Rough figures, taken from calculations and perturbed at random

Compound, Space group, System, Theory, Remark, Result
"Hf0.5Zr0.5O2 in hafnia's polar orthorhombic form, with Hf and Zr in alternate (001) planes", -, complex of substitutional Y on the Hf site and N on the O sublattice at nearest-neighbour separation, approximate HSE06, -, defect-pair binding energy for N_O(+4) + Y_Hf(-1) → N_O–Y_Hf(+3) 0.8 eV
"SiGe, ordered as zinc blende (the real alloy is random)", -, B on Ge's site next to a vacancy of Ge, approximate HSE06, B_Ge–v_Ge(-1) can rearrange into a lower defect; B_Ge–v_Ge(-2) can rearrange into a lower defect, E(-1/-2) − E_VBM 0.84 eV
GaN, -, "-3 state of Sc_Ga bound to a nearest-neighbour Ga vacancy, wurtzite", approximate HSE06, -, activation energy for migration (within the (0 0 1) plane) 1.78 eV
c-Si, -, nearest-neighbor pair of Sb in place of one Si atom and Sb on the Si site, approximate HSE06, -, binding energy (positive if they attract) (Fermi level at mid-gap) -0.32 eV
monoclinic HfO2, -, nearest-neighbor pair of magnesium in place of one hafnium atom and lanthanum replacing a hafnium atom, approximate HSE06, the host may rearrange around La_Hf–Mg_Hf(+2); the host may rearrange around La_Hf(+1); the host may rearrange around Mg_Hf(+1), reaction energy gain for La_Hf(+1) + Mg_Hf(+1) → La_Hf–Mg_Hf(+2) 0.61 eV
sinoite (Si2N2O), -, F_O-N_O pair, approximate HSE06, -, energy released by the reaction F_O(+1) + N_O(0) → F_O–N_O(+1) 0.13 eV
α-quartz SiO2, P3221, As_Si-V_Si pair, approximate HSE06, As_Si–v_Si(-3) may not be converged; As_Si–v_Si(-5) can rearrange into a lower defect; the host may rearrange around As_Si–v_Si(-5); As_Si–v_Si(-5) may not be converged, -3/-5 thermodynamic level (from VBM) 7 eV
wurtzite AlN, -, Hf_Al-Zn_Al pair, approximate HSE06, -, "energy lowering upon pairing, Hf_Al(0) + Zn_Al(-1) → Hf_Al–Zn_Al(-1) 0.36 eV"
4H-SiC, P63mc, Si_C-V_C complex, approximate HSE06, Si_C–v_C(-2) can rearrange into a lower defect; Si_C–v_C can rearrange into a lower defect, transition level above valence band (-1/-2) 3.59 eV
rutile TiO2, -, vacant Ti site beside F on the O site, approximate HSE06, sensitive to the host's soft mode; F_O–v_Ti(+2) can rearrange into a lower defect; the host may rearrange around F_O–v_Ti(+2); a lower state of F_O–v_Ti(+2) may be missing; F_O–v_Ti can rearrange into a lower defect; the host may rearrange around v_Ti(0), energy gain upon F_O(+1) + v_Ti(0) + h⁺ → F_O–v_Ti(+2) 0.42 eV
β-Ga2O3, -, nearest-neighbor pair of Sn on the Ga site and Li in place of one Ga atom, approximate HSE06, -, transition level above valence band (+2/+1) 0.68 eV
cubic Sc2O3, Ia-3, Mg_Sc-V_O complex, approximate HSE06, -, binding energy (positive if they attract) (between neutral defects) 4.62 eV